AgZn on CdSe(000-1); ML-r2SCAN; interface energy: 0.39 J/m²
Ga₂InLa₂BO₉ in P1; ML-r²SCAN, quasi-harmonic to first order; mean linear thermal expansion at 300 K by r2SCAN: 7.4 10⁻⁶/K
HfZnO₃ in P6₃mc, N on the O site, under the most favorable growth conditions for the defect; ML-r²SCAN with HSE06 band edges (remark: further charges may be stable); formation energy with Fermi level in mid gap: 2.14 eV
Mg₄ScY in F-43m; ML-r2SCAN; plasma frequency: 3.63 eV
Sc₈Zr₁₁Nd₃N₁₃ in Cm; ML-PBEsol; formation energy: -1.47 eV/atom
PdNi₂La₆Ca₃(100) slab in Cmcm; ML-r2SCAN; surface energy: 0.61 J/m2
La₂NaSi₂SBr in R3m; ML-r2SCAN; bulk modulus: 43.0 GPa
Ag(100)/AlN(11-20) Schottky contact; ML-r²SCAN+rVV10 with HSE06 band edges (remark: this method failed a lab check); electron barrier: 2.85 eV
β-AlGaO₃/β-In₂O₃ heterojunction, strained to β-Ga₂O₃ (001); an ML model of a dielectric-dependent hybrid with spin–orbit coupling (remark: this method failed a lab check); hole barrier from the first layer into the second: -0.53 eV
P63/mmc MoS2(0001) on R-3m MgB9N(0001); ML-r²SCAN+rVV10 with HSE06 band edges; valence offset (film less substrate): 0.13 eV
Pt₃Ge(112) grown on Er₂O₂Se(01-11); ML-r²SCAN+rVV10 (remark: this method failed a lab check); work of separation: 1.39 J/m²
RaFe2As2 in I4/mmm; ML-r2SCAN; shear modulus: 35.9 GPa
In0.25Ga0.75As0.0625Sb0.9375/In0.3125Ga0.6875Sb on In0.3125Al0.6875Sb(001); ML-HSE06 with spin–orbit coupling (remark: this method failed a lab check); electron barrier from the first layer into the second: 0.07 eV
Hg₂CaO₃ in Pmmn, for T = 300 K; ML-r2SCAN; isotopically pure lattice thermal conductivity: 4.8 W/(m K)
MnGeTe₂(10-14) slab in R-3m; ML-r²SCAN+rVV10; ionization potential: 4.42 eV
NaCdTeO₄F in P-1; ML-r²SCAN+U and HSE06; static dielectric constant: 8.5